Estimates from a network trained on simulations for materials that may not exist.

- orthorhombic CaGe2O5, Fe substituting for Ca (Fe_Ca): ML-r²SCAN with HSE06 band edges (remark: further charges may be stable) transition level above valence band (+1/0) 2.49 eV